In place of calculations or measurements, all entries below give a machine-learned model's estimate of what the named method would yield. Some random noise has been added.

The entry for a Ta<sub>i</sub>-C<sub>i</sub> pair in cubic cadmium(II) telluride records the surrogate HSE06 binding energy (positive if they attract) (between neutral defects) as 3.9 eV.
Question: For a layer of Co (0001) on a substrate of VB (111) (CrB structure) with N at an areal density of 10.0 nm^-2 sandwiched between them (remark: not checked against measurements), what is the relaxed separation energy per unit area in surrogate r2SCAN? Answer: 3.1 J/m².
Property: relaxed work of separation; system: ZrO2 (-111) (baddeleyite structure) covered first with an amount of O equivalent to 1/2 ML and then with Re (0001) (remark: this method failed a lab check: a work of adhesion's change between two substrates); surrogate r²SCAN+rVV10 value: 1.04 J/m².
In the case of an interstitial Cr atom at the boundary between Si (001) and a film of TiRh3 (remark: an idealized interface), the interfacial segregation energy from surrogate r2SCAN is about -1.62 eV.
As for the Ni2Si/Ge (110) heterointerface hosting one Cl atom in an interstitial position (remark: an idealized interface), the best-site segregation energy with surrogate r2SCAN comes out at about -2.14 eV.
The surrogate HSE06 data give the binding energy (positive if they attract) (between neutral defects) for C on S's site next to interstitial Pd in 2H-MoS2 (P63/mmc) as 2.49 eV.
This section concerns a substitutional Mg impurity next to a Li interstitial in diamond cubic Si (Fd-3m), whose binding energy (neutral defects, positive means attraction) in surrogate HSE06 is 1.70 eV.
Turning to interstitial Zn adjacent to an O-site vacancy in A-lanthanum oxide, the surrogate HSE06 Eb (neutral pair from neutral constituents, positive if bound) amounts to 2.3 eV.
According to surrogate HSE06, the binding energy (positive if they attract) (between neutral defects) for H on Si's site next to interstitial Cl in diamond cubic Si (Fd-3m) equals about 3.05 eV.
Turning to an extra Ti atom between lattice sites at the junction of Pd5In3 and Si (111) (remark: an idealized interface), the surrogate r2SCAN segregation energy per atom (most stable interface position minus a position inside the semiconductor) amounts to -1.3 eV.
[surrogate r2SCAN] The segregation energy (minimum dopant energy over interface sites minus its energy within the semiconductor) for a substitutional Be atom placed at the VRh3 (relaxed from COD 1523066)-on-SiGe (001) interface (remark: an idealized interface) is about -0.90 eV.
Method: surrogate HSE06; property: complex binding energy (positive if bound) for neutral defects; structure: a pair made of an Al vacancy and a W dopant on an Al site in zincblende AlAs; value: about 1.0 eV.
Estimated work of separation after relaxation for LaOCl (001) (matlockite structure) covered first with O at a dose of 1.3e15 cm^-2 and then with Mo (110) (remark: this method failed a lab check: a work of adhesion's change between two substrates) (surrogate r²SCAN+rVV10): 0.81 J/m².
What does surrogate HSE06 give for the binding energy (positive = bound) for neutral defects of Pd on Ga's site next to interstitial Co in CuAu-I ordered InGaAs2 (P-4m2, an ordered alloy)? 1.6 eV.
Modelling P on Si's site next to Zn on Si's site in beta-Si3N4 (P63/m) with surrogate HSE06, one finds that the binding energy of the complex (positive = bound) for neutral defects is 5.5 eV.
System: one Sb atom in place of a host Ge atom at the VSi2/Ge (110) interface (remark: an idealized interface); functional: surrogate r2SCAN; segregation energy (negative when the best interface site is more stable than a site inside the semiconductor): -1.44 eV.
With the surrogate r²SCAN+rVV10 functional, the interfacial work of separation for Li2O (110) (antifluorite structure) covered first with a sheet density of 1.0e15 Cl atoms per cm² and then with Pt (001) (remark: this method failed a lab check: a work of adhesion's change between two substrates) works out to 0.6 J/m².
